Calculated results with some random noise added

approximate HSE run on alpha-Al2O3 (space group R-3c), F on O's site next to F on O's site finished: binding energy (positive if they attract) (between neutral defects) = 2.72 eV
approximate HSE run on hafnium zirconate (space group Pc, monoclinic), W_Hf-Al_Zr pair, ordered alloy phase finished: binding energy (positive if they attract) (between neutral defects) = 2.45 eV
approximate HSE run on carbon (space group Fd-3m, cubic), V_C-Si_C pair finished: binding energy (positive if they attract) (Fermi level at the conduction band's bottom) = 8.44 eV
approximate HSE run on bixbyite diindium trioxide (space group Ia-3, cubic), O_i-Mo_In pair finished: binding energy (positive if they attract) (Mo_In(+1) + O_i(0) + e⁻ → Mo_In–O_i(0)) = 2.48 eV
approximate HSE run on elemental silicon, F_i-F_i pair finished: binding energy (positive if they attract) (between neutral defects) = 2.06 eV
approximate HSE run on rutile germanium(IV) oxide, H_i-Al_Ge pair finished: binding energy (positive if they attract) (Al_Ge(-1) + H_i(+1) → Al_Ge–H_i(0)) = 0.35 eV
approximate HSE run on wurtzite GaN (space group P63mc), C on Ga's site next to F on N's site finished: binding energy (positive if they attract) (C_Ga(+1) + F_N(0) + e⁻ → C_Ga–F_N(0)) = 2.1 eV
approximate HSE run on InGaZnO4 (space group P2/m), W on In's site next to a vacancy of In, an ordered alloy (remark: W_In(+3) may not be converged) finished: binding energy (positive if they attract) (Fermi level at mid-gap) = 3.69 eV
approximate HSE run on hexagonal lanthanum sesquioxide, N_O-N_O pair (remark: the host may rearrange around N_O–N_O(+8); N_O–N_O(+8) may not be converged; N_O(+4) may not be converged; a level of N_O–N_O may be missing) finished: binding energy (positive if they attract) (N_O(+4) + N_O(+4) → N_O–N_O(+8)) = -0.53 eV
approximate HSE run on anatase TiO2 (space group I41/amd), F on O's site next to F on O's site finished: binding energy (positive if they attract) (between neutral defects) = -0.11 eV
approximate HSE run on germanium, N_Ge-C_Ge pair finished: binding energy (positive if they attract) (C_Ge(0) + N_Ge(0) → C_Ge–N_Ge(0)) = 0.11 eV
approximate HSE run on 4H-carborundum, H_i-H_i pair finished: binding energy (positive if they attract) (Fermi level at the valence band's top) = -0.33 eV
approximate HSE run on monoclinic hafnium(IV) oxide, Cu_i-Sc_Hf pair finished: binding energy (positive if they attract) (between neutral defects) = 5.09 eV
approximate HSE run on zinc monoxide, Sn_Zn-Cu_Zn pair finished: binding energy (positive if they attract) (between neutral defects) = 0.72 eV
approximate HSE run on gallium monoarsenide, H_i-B_Ga pair finished: binding energy (positive if they attract) (B_Ga(0) + H_i(-1) → B_Ga–H_i(-1)) = 1.19 eV
approximate HSE run on β-Ga2O3 (space group C2/m), N on O's site next to interstitial H finished: binding energy (positive if they attract) (between neutral defects) = 3.32 eV
approximate HSE run on beta-Si3N4 (space group P63/m), Hf on Si's site next to a vacancy of Si (remark: Hf_Si–v_Si(0) can rearrange into a lower defect; the host may rearrange around Hf_Si–v_Si(0); Hf_Si–v_Si can rearrange into a lower defect; v_Si can rearrange into a lower defect) finished: binding energy (positive if they attract) (Fermi level at the valence band's top) = 1.75 eV
approximate HSE run on indium monophosphide, Zn_In-P_In pair finished: binding energy (positive if they attract) (Fermi level at the valence band's top) = 0.66 eV
approximate HSE run on tetragonal strontium titanium trioxide, H_i-Sc_Ti pair (remark: sensitive to the host's soft mode; the perfect host can distort, which the reference lacks) finished: binding energy (positive if they attract) (between neutral defects) = 2.82 eV
approximate HSE run on α-quartz SiO2 (space group P3221), C on Si's site next to a vacancy of O (remark: C_Si–v_O(0) may not be converged; C_Si–v_O(0) has rearranged away from the named sites) finished: binding energy (positive if they attract) (between neutral defects) = 0.5 eV
approximate HSE run on rhombohedral lanthanum aluminium oxide (space group R-3c, rhombohedral), N_O-N_O pair finished: binding energy (positive if they attract) (N_O(0) + N_O(+3) → N_O–N_O(+3)) = 3.84 eV
approximate HSE run on CuAu-type GaInAs2, Si_Ga-S_As pair, ordered alloy phase finished: binding energy (positive if they attract) (between neutral defects) = 0.04 eV
approximate HSE run on 2H-moly disulfide, H_i-V_S pair finished: binding energy (positive if they attract) (Fermi level at the valence band's top) = 1.42 eV
approximate HSE run on rutile tin(IV) oxide (space group P4_2/mnm, tetragonal), N_O-In_Sn pair finished: binding energy (positive if they attract) (In_Sn(-1) + N_O(0) → In_Sn–N_O(-1)) = 0.09 eV